## Si$_{0.90625}$Ge$_{0.0625}$Sn$_{0.03125}$–Ge$_{0.40625}$Si$_{0.59375}$ heterointerface, strained to Ge (110)
ML-HSE06 with spin–orbit coupling results
remark: this method failed a lab check
hole barrier from the first layer into the second: -0.13 eV

## In0.125Al0.875As/GaAs0.5Sb0.5 on In0.875Ga0.125As(001)
ML-HSE06 with spin–orbit coupling results
remark: this method failed a lab check
hole barrier from the first layer into the second: -0.68 eV